# Estimates from a network trained on simulations for possibly hypothetical materials (not first-principles results)

[an ML model of a dielectric-dependent hybrid + spin-orbit coupling] β-Al₀.₅In₀.₂₅Ga₁.₂₅O₃/β-(Al₀.₃₇₅Ga₀.₆₂₅)₂O₃ heterojunction, strained to β-Al₀.₂₅Ga₁.₇₅O₃ (2̄01) (remark: this method failed a lab check): valence band step from β-Al₀.₇₅Ga₁.₂₅O₃ to β-Al₀.₅In₀.₂₅Ga₁.₂₅O₃ = 0.3 eV
[ML-HSE06 + spin-orbit coupling] HgMgS (Hg content 25%)/In₀.₂₅Al₀.₁₈₇₅Ga₀.₅₆₂₅As heterojunction, strained to GaAs (001) (remark: this method failed a lab check): conduction band step from Hg₀.₂₅Mg₀.₇₅S to In₀.₂₅Al₀.₁₈₇₅Ga₀.₅₆₂₅As = 0.2 eV
[ML-r²SCAN] amorphous Ge14As11Si10Te65 (remark: a learned potential made the glass): εs = 20
[ML-r²SCAN] Ra₂HoSbO₆ (#225): conduction-band effective mass = 0.3 mₑ
[ML-G0W0 with spin-orbit coupling] ordered Rb₂Se₀.₅S₂.₅ (#26): estimated E_gap = 3.1 eV
[ML-r²SCAN] Nb2V2C3 (C2/m): K0 = 237 GPa
[ML-r2SCAN+rVV10 with HSE06 band edges] film of TiAlN₂ (001) (P4/mmm) [rock salt (100)] on LaLuO₃ (001) (Pnma) (remark: this method failed a lab check): barrier height ΦBn = 2.0 eV
[ML-r2SCAN+rVV10] I4/mmm In(001) on Pm-3m BaSnO3(110) (remark: this method failed a lab check): ideal work of separation = 1.1 J/m²
[ML-r²SCAN] crystalline WAlC₂ on amorphous Al₂O₃, interfacial oxygen 4.5 nm⁻² (remark: a learned potential made the glass): work of adhesion Wad for rigid separation = 2.5 J/m²
[ML-r2SCAN with HSE06 band edges] YS deposited on H-terminated diamond (100) (remark: this method failed a lab check): barrier height ΦBn = 4.2 eV
[ML-HSE06] C₈H₁₈N₂O₉ (011) (#13), from the bulk band edges: IP = 7.3 eV
[ML-r²SCAN] Pt₂SbS₄ (112) (#88): specific surface energy = 0.5 J/m²
[ML-r²SCAN] Ca₃SnS₄ (#123): static dielectric constant κ = 81
[ML-r2SCAN+rVV10 with HSE06 band edges] Rb3SmSb2 (Ia-3), Sb vacancy (remark: further charges may be stable; 4f levels left out): (0/-1) level relative to the valence band maximum = 1.9 eV
[ML-r²SCAN] Ta₃Ti₃Al₂Zn₄ (#62): E_f = -0.2 eV/atom
[ML-r2SCAN+rVV10] Na₄LiVGe₂PbS₈ (#5), neutral S monovacancy (v(S)), S-rich regime: energy of formation = 2.0 eV
[ML-r2SCAN+D4] HfZr₂NbGe₄As₄ (#99): E_f = -0.7 eV/atom
[ML-r²SCAN] Mg₆C₃As (#11): plasma energy = 2.4 eV
[ML-HSE06 + spin-orbit coupling] SiGe (Ge content 65.625%)/SiGe (Ge content 50%) heterojunction, strained to Ge₀.₉₆₈₇₅Sn₀.₀₃₁₂₅ (001) (remark: this method failed a lab check): valence band step from Si₀.₅Ge₀.₅ to Si₀.₃₄₃₇₅Ge₀.₆₅₆₂₅ = 0.1 eV
[ML-DD-r2SCANH with spin-orbit coupling] CaAgBiS₃ (#11): estimated E_gap = 1.8 eV
[ML-r2SCAN with HSE06 band edges] MoN deposited on AlGaN₂ (0001) (remark: this method failed a lab check): barrier height ΦBn = 1.3 eV
[ML-r2SCAN and r2SCAN+rVV10] SrScRhS₄ (#2): optical dielectric constant = 7.9
[an ML model of a dielectric-dependent hybrid + spin-orbit coupling] K₀.₅Na₀.₅SbO₃/LaYO₃ heterojunction, strained to AgSbO₃ (001) (remark: this method failed a lab check): valence band step from LaYO₃ to K₀.₅Na₀.₅SbO₃ = -0.7 eV
[ML-r2SCAN+rVV10 with HSE06 band edges] film of Sn (101) (I4₁/amd) on Ba₂ZnN₂ (110) (I4/mmm), fit 4 (remark: this method failed a lab check): barrier height ΦBn = 0.0 eV
[ML-r2SCAN+rVV10] Mg₉Ir₂Se₆S₆ (#1): conduction-band effective mass = 1.1 mₑ
[ML-r²SCAN] TaV₂ deposited on InGaAs₂ (110): interface energy E_int = 0.3 J/m²
[ML-r²SCAN] Ti₂BaFe₂O₇ (#63): shear modulus = 64 GPa
[ML-r²SCAN] Ta (#229), dilute W dopant: heat of solution ΔH_sol from the pure element = -0.2 eV
[ML-r²SCAN] DyAlO₂ (#2) (remark: 4f levels left out): estimated E_gap = 0.0 eV
[ML-r2SCAN+rVV10] amorphous Ba52Ga21H13N14 at 1.949 g/cm³ (remark: a learned potential made the glass): elastic modulus (E) = 27 GPa
[ML-r²SCAN] YZrSi₂Pd₂ (#129): shear modulus = 62 GPa
[ML-r2SCAN+U] MnMoSeO6 (P21212), (110) surface: IP = 7.0 eV